Output of a DFT surrogate for possibly hypothetical materials:

Compound, Symmetry, Method, Remark, Result
Y10C3Sb4, #139, ML-r²SCAN, -, Drude plasma frequency 3.2 eV
In(101) on MoO2(100) (tugarinovite structure), -, ML-r2SCAN+rVV10, this method failed a lab check, ideal work of separation (W_sep) 0.9 J/m2